- rhombohedral In₄CdAs₄Se [#160]: ML-r²SCAN isochoric specific heat at 298 K 0.250 J/(g K)
- Rh3Te4 [R-3m]: ML-r²SCAN+rVV10 isochoric specific heat at 298 K 0.205 J/(g K)
- monoclinic aluminum tungsten selenide (AlWSe₄) [#14]: ML-r²SCAN+U isochoric specific heat at 298 K 0.266 J/(g K)
- monoclinic NiMgCO₄ [#8]: ML-r²SCAN+U isochoric specific heat at 298 K 0.715 J/(g K)
- monoclinic lead platinum selenide (Pb₂PtSe₆) [#12]: ML-r²SCAN+rVV10 isochoric specific heat at 298 K 0.199 J/(g K)
- half-Heusler AlLiGe: ML-r²SCAN isochoric specific heat at 298 K 0.614 J/(g K)
- cubic thorium neptunium mercury nitride (Th₃Np₉Hg₄N₁₆) [#221]: ML-r²SCAN isochoric specific heat at 298 K 0.181 J/(g K)
- trigonal RbCsTeSe [#156]: ML-r²SCAN+rVV10 isochoric specific heat at 298 K 0.233 J/(g K)
- MoPd3Au3 [P1]: ML-r²SCAN isochoric specific heat at 298 K 0.168 J/(g K)
- ZnIn2SeS3 [P1]: ML-r²SCAN+rVV10 isochoric specific heat at 298 K 0.340 J/(g K)
- rhombohedral scandium zirconium nitride (Sc₃Zr₅N₈) [#166]: ML-r²SCAN isochoric specific heat at 298 K 0.444 J/(g K)
- monoclinic magnesium zirconium selenide (MgZr₂Se₄) [#10]: ML-r²SCAN isochoric specific heat at 298 K 0.318 J/(g K)